Estimated by a model fitted to DFT

Task: estimate the ML-estimated HSE06 result for Ga on Sn's site next to Ge on Sn's site in rutile SnO2 [P42/mnm] (remark: shallow levels aren't counted).
Answer: transition level above valence band (0/-1) 0.93 eV

Task: estimate the ML-estimated HSE06 result for Cu on Hf's site next to S on O's site in monoclinic HfO2 (remark: shallow levels aren't counted).
Answer: transition level for -2/-3 relative to the VBM 3.42 eV

Q: What does ML-HSE06 give for the Al-on-Si substitution directly beside substitutional Cd on the Si site in 4H-SiC (remark: shallow levels aren't counted)?
A: The 0/-1 ionization level above the VBM is 0.51 eV.

Task: estimate the surrogate HSE06 result for the nearest-neighbour pair of Ga substituting for N and substitutional B on the Si site in β-Si3N4.
Answer: binding energy (attraction positive) for B_Si(-1) + Ga_N(-2) → B_Si–Ga_N(-3) -0.59 eV

Task: estimate the ML-r2SCAN result for W migration by the interstitial mechanism in ZnTe [F-43m] (zinc-blende, charge +3).
Answer: activation energy for migration 1.43 eV

Task: estimate the ML-HSE06 result for Cd substituting for In immediately neighbouring F substituting for O in bixbyite In2O3 (remark: shallow levels aren't counted).
Answer: thermodynamic +1/0 level above the valence band 0.4 eV

Q: What does ML-HSE06 give for the Ti_Si-Cu_i pair in diamond cubic Si?
A: The complex binding energy with E_F at the conduction band's bottom is 0.29 eV.

Task: estimate the ML-predicted HSE06 result for Hf on Ga's site next to a vacancy of Zn in InGaZnO4 [P2/m] (an ordered alloy).
Answer: binding energy (positive if they attract) (between neutral defects) 2.5 eV

Q: What does ML-predicted HSE06 give for Si on N's site next to Y on Ga's site in wurtzite GaN [P63mc] (remark: shallow levels aren't counted)?
A: The +3/+2 level relative to the VBM is 0.67 eV.

Task: estimate the estimated r2SCAN result for O(i)(0) in AlAs [F-43m] (zinc-blende).
Answer: kinetic barrier to long-range diffusion 2.09 eV

Task: estimate the ML-HSE06 result for a nearest-neighbor pair of Zn at a Hf site and Sc in place of one Zr atom in HfZrO4 [Pc] (an ordered alloy) (remark: shallow levels aren't counted).
Answer: thermodynamic charge transition level (0/-1) from the valence band 0.99 eV

Q: What does ML-HSE06 give for a complex of the C interstitial and one Si atom in place of a host Ge atom at nearest-neighbour separation in diamond-cubic Ge?
A: The binding energy (positive if they attract) (Si_Ge(0) + C_i(0) → Si_Ge–C_i(0)) is 0.52 eV.